# A fitted model's guesses for real and hypothetical materials

1. Hf(0001) contact to single-layer MoSSe (Se side down): ML-r²SCAN+rVV10 with HSE06 band edges (remark: this method failed a lab check) electron barrier height 0.79 eV
2. TaNbCS2 (P3m1, trigonal), V_{S}⁰, S-rich limit: ML-r²SCAN+rVV10 defect formation enthalpy ΔH_f 2.97 eV
3. La7P3Se6 (P-31m, trigonal): ML-DFT (r2SCAN) E_f -2.13 eV per atom
4. NbS2 contact to single-layer MoSSe (Se side down): ML-r²SCAN+rVV10 with HSE06 band edges (remark: this method failed a lab check) electron barrier height 1.84 eV
5. In0.25Ga0.75As/GaP0.6875Sb0.3125, coherently strained to (001)-oriented GaAs: ML-HSE06+SOC (remark: this method failed a lab check) conduction band step from In0.25Ga0.75As to GaP0.6875Sb0.3125 0.57 eV
6. orthorhombic BaSiO3(001)/trigonal SrMg2As2(10-11): ML-r²SCAN+rVV10 with HSE06 band edges valence band step from SrMg2As2 to BaSiO3 -3.71 eV
7. CoSb on top of InP(110): ML-r²SCAN with HSE06 band edges (remark: this method failed a lab check) electron barrier height 0.36 eV
8. C28H24CoN18 (P-1): ML-r²SCAN+rVV10 E_f 0.09 eV per atom
9. β-Al0.75In0.5Ga0.75O3/β-In0.5Ga1.5O3, coherently strained to (010)-oriented β-AlGaO3: an ML model of a dielectric-dependent hybrid+SOC (remark: this method failed a lab check) valence band step from β-In0.5Ga1.5O3 to β-Al0.75In0.5Ga0.75O3 0.01 eV
10. bilayer Ce2GeI2: ML-r²SCAN+rVV10 (remark: this method failed a lab check) W_sep 0.215 J m-2
11. BaHSi2Al2O8F (P1, triclinic): ML-DFT (r2SCAN) E_f -3.09 eV per atom
12. CaIr3B2 (P6/mmm), (10-12) surface: ML-DFT (r2SCAN) surface energy σ 2.11 J m-2
13. melt-quenched amorphous Hf0.65Ge0.2Zr0.15O2: ML-r²SCAN+rVV10 (remark: a learned potential made the glass) energy of formation -3.32 eV per atom
14. Ge2S3 (C2/m, monoclinic), S vacancy (V_{S}) diffusion, ion charge: -2, path: the easiest: ML-r²SCAN+rVV10 on a learned potential's paths migration energy 0.83 eV
15. Er3Si5 on top of AlN(000-1): ML-r²SCAN with HSE06 band edges (remark: this method failed a lab check; 4f levels left out) electron barrier height 1.88 eV
16. trigonal GeO2(01-11)/orthorhombic CaH2(001) junction: ML-r²SCAN+rVV10 (remark: this method failed a lab check) ideal work of separation 2.05 J m-2
17. P63mc AlN(10-10) on P63mc CdS(10-10): ML-r²SCAN+rVV10 (remark: this method failed a lab check) ideal work of separation 1.14 J m-2
18. zinc titanium oxide (ZnTiO3) (R-3, rhombohedral), Al_{Ti}: ML-DD-RSH-CAM (remark: further charges may be stable) donor level (+1/0) above E_v 1.26 eV
19. CdTe/Hg0.0625Cd0.9375Se, coherently strained to (001)-oriented CdS0.375Te0.625: ML-HSE06+SOC (remark: this method failed a lab check) valence band step from Hg0.0625Cd0.9375Se to CdTe 0.70 eV
20. melt-quenched amorphous Te0.62Ga0.19Se0.13As0.06: ML-hybrid DFT (HSE06) (remark: a learned potential made the glass) estimated E_gap (excl. tail states) 1.36 eV
21. Fd-3m LiZn(111) on I-42m Cu2HgSiTe4(001): ML-r²SCAN+rVV10 with HSE06 band edges (remark: this method failed a lab check) electron barrier height 0.13 eV
22. gold gallium sulfide (AuGaS2) (Cc, monoclinic), Li_{i}, at the allowed chemical potentials that minimize its formation energy: ML-r²SCAN with HSE06 band edges (remark: further charges may be stable) energy of defect formation with the Fermi level at the gap centre 1.33 eV
23. Y-Co-Ga compound YCoGa5 (P4/mmm, tetragonal), (103) facet: ML-DFT (r2SCAN) workfunction 4.13 eV
24. CuZnAlS3 (I-42d): ML-r²SCAN+rVV10 G-modulus 36.0 GPa